A fitted model's guesses for known or invented materials (not first-principles results):

According to ML-r²SCAN+rVV10, BaMg2Sb2(10-11) on a LaCuOSe(102) substrate (remark: this method failed a lab check) has an ideal work of separation of 0.87 J m⁻². At the ML-r²SCAN+rVV10 level, AgScO2(01-12) on a Sr4As2O(001) substrate (remark: this method failed a lab check) shows an ideal work of separation of 0.97 J m⁻². According to ML-r²SCAN+rVV10, Ta2AlC(0001) on a BaO(100) substrate (remark: this method failed a lab check) has an ideal work of separation of 1.39 J m⁻². According to ML-r²SCAN+rVV10, YZn(111) on a Ba2NF(10-14) substrate (remark: this method failed a lab check) has an ideal work of separation of 1.50 J m⁻².